Estimates, from a fitted model

# ML-estimated nanoindentation hardness [GPa]; ML-estimated bulk modulus B [GPa]; ML-estimated modulus of elasticity [GPa]
Cu2ZnSn0.74Si0.26S4 (I-4) 3.50, 77, 80
Zr0.3Ta0.7B2 24.8, 291, 552
Ta2GeO7 (C2/m) 9.5, 143, 200
Ce3Ni1.69Sn6.7Ge0.3 3.00, 76, 100
HgSn2Se3 0.98, 38.3, 40
GdRh3C0.83B0.17 5.1, 191, 180
CsVRb2Te4 0.87, 12.3, 13
Sn2Lu2S7 3.28, 59, 77
Na3V3H6WO15 2.82, 36.9, 54
Fe2Nb2MnC2O14 5.8, 97, 100
Pd2.97Au0.03Pb 2.14, 147, 140
ScRh3B0.89C0.11 9.8, 209, 240
Mn2PrC2 8.0, 123, 190
Ti2Al0.54Sn0.46C 4.28, 149, 250
Er2Au3.18Ir2.82Si3 6.1, 174, 170
Pt5.16Rh0.84 0.82, 270, 190
Mo23O6 (Fm-3m) 7.9, 274, 240
VTeSe 1.75, 40.8, 42
SnC (tin carbide) 13.2, 139, 230
Fe5Nb8 11.1, 209, 230
AsCoSr 4.36, 67, 90
VHoB4 21.3, 214, 440
SiPd3 4.63, 181, 170
NdDy6 0.54, 39.2, 55